Machine-learning estimates, not calculations

[estimated HSE06] 4H-SiC, nearest-neighbour configuration of B at a site normally held by C and the F_Si substitutional defect: binding energy when E_F lies at the conduction band's bottom = 1.14 eV
[ML-estimated HSE06] rutile SnO2 in P42/mnm, substitutional arsenic on the oxygen sublattice paired with fluorine on the oxygen site: defect-pair binding energy for As_O(-1) + F_O(+1) → As_O–F_O(0) = 0.79 eV
[ML-estimated HSE06] wurtzite ZnO, Al occupying one Zn site with the C interstitial as its nearest neighbour: stabilization energy of the pair in Al_Zn(+1) + C_i(+1) → Al_Zn–C_i(+2) = -0.63 eV
[estimated HSE06] monoclinic HfO2 in P21/c, interstitial Na atom and one Li atom in an interstitial position side by side: binding energy associated with Li_i(-1) + Na_i(+1) → Li_i–Na_i(0) = 0.65 eV
[ML-predicted HSE06] monoclinic Ga2O3, nearest-neighbor pair of a Li atom at an interstitial site and a V_O vacancy: defect-pair binding energy for v_O(0) + Li_i(+1) → v_O–Li_i(+1) = 0.17 eV
[estimated HSE06] rutile GeO2 in P42/mnm, extra, interstitial Ni atom beside Sr replacing a Ge atom: binding energy associated with Sr_Ge(-1) + Ni_i(+2) → Sr_Ge–Ni_i(+1) = 1.61 eV
[estimated HSE06] wurtzite BeO, Hf occupying one Be site directly beside Te substituting for O: fixed-charge binding energy for Hf_Be(0) + Te_O(0) → Hf_Be–Te_O(0) = 1.74 eV
[ML-predicted HSE06] zinc-blende GaSb in F-43m, La on the Ga sublattice immediately neighbouring Si substituting for Ga: E_B (neutral) = 0.12 eV
[ML-estimated HSE06] α-Al2O3, nearest-neighbor pair of an extra, interstitial Li atom and N at an O site: neutral complex dissociation energy = 5.9 eV
[estimated HSE06] CaF2 in Fm-3m, Sr_Ca substitutional defect next to P at a site normally held by Ca: binding energy (attraction positive) for P_Ca(-3) + Sr_Ca(0) → P_Ca–Sr_Ca(-3) = 0.38 eV
[ML-HSE06] rhombohedral LaAlO3 in R-3c, nearest-neighbor pair of a S_O substitution and barium replacing a lanthanum atom: binding energy (Fermi level at the conduction band's bottom) = 0.09 eV
[ML-HSE06] wurtzite GaN, substitutional C on the Ga site directly beside the Hf_Ga substitutional defect: pair binding energy at total charge +1 = 0.55 eV